ML-r²SCAN, quasi-harmonic to first order gives GaMo3 in Ama2, orthorhombic a r2SCAN-calculated average linear thermal expansivity at room temperature of 6.3 ×10⁻⁶ K⁻¹.
ML-r²SCAN+rVV10 gives InScBa3P4 in Pnnm, orthorhombic a CBM effective mass of 0.67 m_e.
an ML model of a dielectric-dependent hybrid + SOC predicts that the junction between PbZr0.25Sn0.75O3 and NaSbO3 (substrate: NdScO3(001)) (remark: this method failed a lab check) has a valence band lineup (PbZr0.25Sn0.75O3 measured from NaSbO3) of 1.13 eV.
ML-r2SCAN gives Pt45Cr2Mn3Y10 in C2/c, monoclinic a modulus of rigidity of 73 GPa.
ML-r²SCAN+rVV10 gives ErAuSn(110) (F-43m) with a NiGe(001) (Pnma) overlayer (remark: this method failed a lab check) a work per unit area to separate the interface into two free surfaces of 2.27 J m-2.
ML-r²SCAN+rVV10 predicts that non-crystalline 69.4SiO2–26.9ZnO–3.6Y2O3 (mol%) (remark: a learned potential made the glass) has an elastic modulus (E) of 68 GPa.
ML-RPBE gives Ta2CrP(001) surface in P4/nmm, tetragonal a ΔE_ads(H2O) at the RPBE level of -0.12 eV.
ML-r2SCAN gives amorphous Zn53Si31Sn16 oxide (remark: a learned potential made the glass) a total dielectric constant (electronic + ionic) of 10.0.
an ML model of a dielectric-dependent hybrid + SOC predicts that β-Bi2O3/β-Al0.25In0.25Ga1.5O3 on β-Al0.5Ga1.5O3(−201) (remark: this method failed a lab check) has a conduction band lineup (β-Al0.25In0.25Ga1.5O3 measured from β-Bi2O3) of 0.90 eV.
ML-r2SCAN predicts that Bi3Hf4Te in P-6m2, hexagonal has an ωp of 2.75 eV.
ML-r²SCAN with HSE06 band edges predicts that F on O's site in YCuO2 in R-3m (remark: further charges may be stable) has an E(+1/0) - E_VBM of 2.58 eV.
ML-r2SCAN gives the (001) surface of Fe3CuSO7 in Cm a surface energy γ of 0.43 J m-2.
ML-HSE06 with spin-orbit coupling predicts that ordered LiI0.5Br0.5 in I-42d, tetragonal has a predicted energy band gap of 5.44 eV.
ML-r²SCAN+rVV10 with HSE06 band edges gives CdTe(110) (F-43m) with a Ti2InN(0001) (P63/mmc) overlayer (remark: this method failed a lab check) a Schottky barrier to the conduction band of -0.16 eV.
ML-r2SCAN gives HfF4 in P21/c, monoclinic an electronic dielectric constant of 2.63.
ML-r2SCAN predicts that BaBiPO5 in P-1 has a hole effective mass mp* of 2.79 m_e.